Estimates for ideal, clean interfaces

{"formula": "tetragonal ZnF2(100)/hexagonal BaNiO3(11-20) interface", "xc": "ML-estimated r2SCAN+rVV10", "interfacial work of separation [J m⁻²]": 1.44}
{"formula": "hexagonal Ru(0001)/tetragonal CoPt(001) interface", "xc": "ML-estimated r2SCAN+rVV10", "interfacial work of separation [J m⁻²]": 4.91}
{"formula": "Rh(001) on Ga-ended Ti2GaC(0001) (211 MAX structure)", "xc": "ML-estimated r2SCAN+rVV10", "remark": "this method has passed no lab check, and failed one on pairs that react", "interfacial work of separation [J m⁻²]": 4.98}
{"formula": "tetragonal WSi2(110)/tetragonal CoSn2(110) interface", "xc": "ML-estimated r2SCAN+rVV10", "interfacial work of separation [J m⁻²]": 2.27}
{"formula": "cubic Mg2Ge(110)/monoclinic Cu2GeS3(010) interface", "xc": "ML-estimated r2SCAN+rVV10", "interfacial work of separation [J m⁻²]": 1.12}
{"formula": "F-43m AlAs(100) on I4/mmm Ca2ZnN2(001)", "xc": "ML-estimated r2SCAN+rVV10", "interfacial work of separation [J m⁻²]": 1.51}
{"formula": "P63/mmc CuScO2(10-10) on I-42m Cu2CdGeTe4(103)", "xc": "ML-estimated r2SCAN+rVV10", "interfacial work of separation [J m⁻²]": 0.63}
{"formula": "Fm-3m Ir(100) on Cmcm SrSn(111)", "xc": "ML-estimated r2SCAN+rVV10", "interfacial work of separation [J m⁻²]": 3.44}
{"formula": "orthorhombic Ir2Si(010)/orthorhombic ZrSi(010) interface", "xc": "ML-estimated r2SCAN+rVV10", "interfacial work of separation [J m⁻²]": 4.92}
{"formula": "Sb(0001) on Ta2C(01−12) (anti-CdI2 type)", "xc": "ML-estimated r2SCAN+rVV10", "remark": "this method has passed no lab check, and failed one on pairs that react", "interfacial work of separation [J m⁻²]": 2.27}
{"formula": "rhombohedral NiBr2(0001)/hexagonal ZnO(0001)B interface", "xc": "ML-estimated r2SCAN+rVV10", "interfacial work of separation [J m⁻²]": 0.47}
{"formula": "rhombohedral BiFeO3(11-20)/hexagonal WS2(0001) interface", "xc": "ML-estimated r2SCAN+rVV10", "interfacial work of separation [J m⁻²]": 0.35}